{"compound": "MgB2C2", "space_group": "Cmce, orthorhombic", "system": "Be_B defect", "method": "ML-r2SCAN with HSE06 band edges", "remark": "further charges may be stable", "E(0/-) - E_VBM [eV]": 0.26}
{"compound": "Sr2HgP2", "space_group": "I4/mmm, tetragonal", "system": "Ge_P defect, in the growth that favours it most", "method": "ML-r2SCAN with HSE06 band edges", "remark": "further charges may be stable", "defect formation energy at mid-gap [eV]": 1.32}
{"compound": "CaRhZnGe2", "space_group": "I-4m2, tetragonal", "method": "ML-r²SCAN", "compression modulus [GPa]": 95}
{"compound": "BaMg4Ir(100) surface", "space_group": "Pmma, orthorhombic", "method": "ML-GGA-PBEsol", "E_surf [J m⁻²]": 0.70}
{"compound": "amorphous SbTeSe (atomic ratio Sb:Te:Se = 37:25:38)", "method": "ML-r2SCAN+rVV10", "remark": "a learned potential made the glass", "mass density ρm [g/cm^3]": 5.47}
{"compound": "interface of Si0.25Ge0.75 with Si0.46875Ge0.53125, (001) orientation, at the in-plane lattice constant of Si0.75Ge0.25", "method": "ML-HSE06+SOC", "remark": "this method failed a lab check", "hole barrier from Si0.25Ge0.75 into Si0.46875Ge0.53125 [eV]": 0.24}
{"compound": "TiZn2/InAs (001) Schottky contact", "method": "ML-r²SCAN", "interfacial energy γ [J m⁻²]": 0.45}
{"compound": "Y2ScIn", "space_group": "P4/mmm", "method": "ML-r²SCAN", "compression modulus [GPa]": 53}
{"compound": "Sr2Y8Bi", "space_group": "C2/m, monoclinic", "method": "ML-r²SCAN", "plasma frequency [eV]": 1.35}
{"compound": "ZrOCl3(001) surface", "space_group": "P212121, orthorhombic", "system": "from the bulk band edges", "method": "ML-r2SCAN+U", "ionisation energy [eV]": 8.42}
{"compound": "B3AsP2", "space_group": "Cc, monoclinic", "method": "ML-HSE", "predicted Eg [eV]": 1.86}
{"compound": "TiZr2", "space_group": "Cmcm", "method": "ML-r²SCAN", "modulus of rigidity [GPa]": 45.7}
{"compound": "Ta2As4O9", "space_group": "Fddd, orthorhombic", "method": "ML-r2SCAN+U", "remark": "without LO-TO splitting", "highest Γ-point phonon frequency [cm⁻¹]": 888}
{"compound": "interface of GaAs0.75P0.25 with Si0.84375Ge0.15625, (001) orientation, at the in-plane lattice constant of GaAs0.75P0.25", "method": "ML-HSE06+SOC", "remark": "this method failed a lab check", "hole barrier from GaAs0.75P0.25 into Si0.84375Ge0.15625 [eV]": -0.03}
{"compound": "HgAl2GeO6(100) surface", "space_group": "C2, monoclinic", "method": "ML-r²SCAN", "E_surf [J m⁻²]": 1.06}
{"compound": "MgCoAs2O7", "space_group": "Cm, monoclinic", "method": "ML-r2SCAN+U", "CBM effective mass [m₀]": 0.43}
{"compound": "amorphous Zn27.8Al17.8O54.4", "method": "ML-r2SCAN+rVV10", "remark": "a learned potential made the glass", "Young's modulus (Y) [GPa]": 104}
{"compound": "PrRhAl(101) surface", "space_group": "Pnma, orthorhombic", "method": "an ML model of the study of adsorption in HSE06+D4 (starting from r2SCAN's structures)", "ΔE_Cl* (HSE06+D4) [eV]": -2.59}
{"compound": "UO2F", "space_group": "P21, monoclinic", "method": "ML-r2SCAN+rVV10", "CBM effective mass [m₀]": 9.3}
{"compound": "amorphous Te27.6Hf2.4Bi2.4La1.7O66", "method": "ML-r2SCAN+rVV10", "remark": "a learned potential made the glass", "formation energy [eV/atom]": -1.42}
{"compound": "Mo2N/4H-SiC (000-1) Schottky contact", "method": "ML-r²SCAN", "interfacial energy γ [J m⁻²]": 1.10}
{"compound": "BaSi6 on AlN(0001)", "method": "ML-r²SCAN", "interfacial energy γ [J m⁻²]": 1.23}
{"compound": "interface of β-Al1.25In0.25Ga0.5O3 with β-Al1.25In0.5Ga0.25O3, (001) orientation, at the in-plane lattice constant of β-AlGaO3", "method": "an ML model of a dielectric-dependent hybrid+SOC", "remark": "this method failed a lab check", "hole barrier from β-Al1.25In0.25Ga0.5O3 into β-Al1.25In0.5Ga0.25O3 [eV]": -0.17}
{"compound": "Ni2Ir2Zn3Pt", "space_group": "Pmmn", "method": "ML-HSE", "predicted Eg [eV]": 0.00}
{"compound": "amorphous GaSbSeS (atomic ratio Ga:Sb:Se:S = 6:31:17:46)", "method": "ML-r²SCAN", "remark": "a learned potential made the glass", "low-frequency dielectric constant": 21.4}
{"compound": "amorphous FeZrB (atomic ratio Fe:Zr:B = 73:10:17)", "method": "ML-r²SCAN", "remark": "a learned potential made the glass; the modulus is about 15% above a fully relaxed glass's", "Young's modulus (Y) [GPa]": 150}
{"compound": "P21/c BaO2H2(001) on F-43m CoS(110)", "method": "ML-r2SCAN+rVV10 with HSE06 band edges", "hole barrier from BaO2H2 into CoS [eV]": -1.58}
{"compound": "YSc2S4", "space_group": "Cmmm", "method": "ML-r²SCAN", "compression modulus [GPa]": 72}
{"compound": "monolayer arsenene on Ta(100)", "method": "ML-r2SCAN+rVV10", "ideal work of separation (unrelaxed) [J m⁻²]": 5.62}
{"compound": "Hg3PtF7", "space_group": "Ima2", "method": "ML-HSE", "high-frequency dielectric constant": 3.80}
{"compound": "F7Sn3N2", "space_group": "Cmmm", "method": "ML-r²SCAN", "predicted Eg [eV]": 0.00}
{"compound": "Sc2SbS", "space_group": "P63/mmc, hexagonal", "system": "v_Sb^0 defect, Sb-rich", "method": "ML-r2SCAN+rVV10", "defect formation enthalpy ΔHf [eV]": 3.07}